Estimates for ideal, clean interfaces

Q: What does estimated r2SCAN+rVV10 give for hexagonal MoSe2 (0001) on a cubic CdF2 (111) substrate?
A: The work of separation per unit area is 0.33 J/m².

Task: estimate the estimated r2SCAN+rVV10 result for R-3c LaCuO3(11-20) on P-4m2 InGaSb2(100) [zincblende (110)] (remark: this method failed a lab check: work of separation).
Answer: work of separation per unit area 1.63 J/m²

Q: What does estimated r2SCAN+rVV10 give for rhombohedral Ni3S2 (10-11) on a rhombohedral InSe (0001) substrate (remark: this method failed a lab check: work of separation)?
A: The work of separation per unit area is 0.39 J/m².

Q: What does estimated r2SCAN+rVV10 give for hexagonal LiPd (0001) on a hcp Lu (10-10) substrate?
A: The work of separation per unit area is 3.93 J/m².

Task: estimate the estimated r2SCAN+rVV10 result for γ-Sr2GeSe4 (010) on an orthorhombic GeS (001) substrate.
Answer: work of separation per unit area 0.52 J/m²

Q: What does estimated r2SCAN+rVV10 give for orthorhombic V2MoO8 (010) on a cubic AgBr (111) substrate?
A: The work of separation per unit area is 0.64 J/m².

Task: estimate the estimated r2SCAN+rVV10 result for cubic BaNbO3 (100) on a tetragonal YSi2 (001) substrate.
Answer: work of separation per unit area 2.04 J/m²

Task: estimate the estimated r2SCAN+rVV10 result for anti-ThCr2Si2-type Gd2BiO2 (001) on an α-Mg3Sb2 (0001) substrate (remark: this method failed a lab check: work of separation).
Answer: work of separation per unit area 1.56 J/m²

Q: What does estimated r2SCAN+rVV10 give for hexagonal BaNiO3 (10-10) on a foordite SnNb2O6 (100) substrate?
A: The work of separation per unit area is 1.39 J/m².

Task: estimate the estimated r2SCAN+rVV10 result for hexagonal Pt2Si3 (0001) on a monoclinic Hf2Te (100) substrate.
Answer: work of separation per unit area 2.45 J/m²

Task: estimate the estimated r2SCAN+rVV10 result for Pm-3m CsPbCl3(110) on Pnma LaScO3(001).
Answer: work of separation per unit area 0.93 J/m²

Task: estimate the estimated r2SCAN+rVV10 result for cubic BaZrO3 (110) on a tetragonal BaTiO3 (210) substrate.
Answer: work of separation per unit area 1.54 J/m²

Task: estimate the estimated r2SCAN+rVV10 result for cubic LaRu2 (110) on an orthorhombic LaGaO3 (001) substrate (remark: this method failed a lab check: work of separation).
Answer: work of separation per unit area 2.22 J/m²

Q: What does estimated r2SCAN+rVV10 give for L21 Co2FeAl (100) on a rhombohedral Ni3Se2 (01-12) substrate?
A: The work of separation per unit area is 2.91 J/m².

Task: estimate the estimated r2SCAN+rVV10 result for CuAu(101) on V-ended V3Si(111) (A15 structure) (remark: this method has passed no lab check, and failed one on pairs that react).
Answer: interface separation energy 3.49 J/m²

Q: What does estimated r2SCAN+rVV10 give for monoclinic TaSb2 (10-1) on a hexagonal C (0001) substrate?
A: The work of separation per unit area is 0.33 J/m².